Estimates for ideal, clean interfaces

According to ML-estimated r²SCAN+rVV10, the interface between rhenium(0001) and Ru-terminated ruthenium monosilicide (111) (caesium chloride type) (remark: this method has passed no lab check, and failed one on pairs that react) has an ideal work of separation of 4.22 J m⁻². At the ML-estimated r²SCAN+rVV10 level, Pnma MgB4(001) on I-42d MgGeAs2(110) shows an ideal work of separation of 1.6 J m⁻². At the ML-estimated r²SCAN+rVV10 level, Fm-3m VH2(110) on I4/mcm Ta2B(001) shows an ideal work of separation of 3.78 J m⁻². At the ML-estimated r²SCAN+rVV10 level, the interface between tungsten(110) and rhenium diboride (11−20) (rhenium diboride type) (remark: this method has passed no lab check, and failed one on pairs that react) shows an ideal work of separation of 5.84 J m⁻². At the ML-estimated r²SCAN+rVV10 level, cubic cobalt monosilicide (100) deposited on tetragonal Sr3Ti2O7(001) (remark: this method failed a lab check: work of separation) shows an ideal work of separation of 1.06 J m⁻². At the ML-estimated r²SCAN+rVV10 level, the interface between CuAu(101) and ZrO2-terminated barium zirconate (001) (cubic perovskite type) (remark: this method failed a lab check: a work of adhesion's change between two substrates) shows an ideal work of separation of 1.08 J m⁻². At the ML-estimated r²SCAN+rVV10 level, cubic TbZn(110) deposited on cubic Nb3Al2C(110) shows an ideal work of separation of 3.07 J m⁻². At the ML-estimated r²SCAN+rVV10 level, tetragonal titanium trialuminide (112) deposited on trigonal calcium metaantimonate (10-12) (remark: this method failed a lab check: work of separation) shows an ideal work of separation of 2.17 J m⁻².